Estimated by a model fitted to DFT

[estimated DFT (r2SCAN)] rhombohedral YOF, interstitial chromium diffusion, q = +2: migration barrier = 1.86 eV
[ML-DFT (r2SCAN)] 4H-SiC, V_C-mediated As_C diffusion, q = +3: migration barrier = 5.99 eV
[ML-estimated DFT (r2SCAN)] β-Si3N4, interstitial titanium diffusion, q = 0: migration barrier = 0.56 eV
[ML-predicted DFT (r2SCAN)] CaF2 (space group Fm-3m), Be migration by the vacancy mechanism, fluorite-type, on Ca's site, paired with a vacancy of Ca, charge -2: migration barrier = 1.43 eV